A fitted model's guesses (not simulated directly).

When a-HfSiAlON (14.4 at.% Hf, 12.2 at.% Si, 9.3 at.% Al, 57.6 at.% O and 6.4 at.% N) is calculated with ML-DFT-r2SCAN (remark: a learned potential made the glass), the ε$_s$ is 11.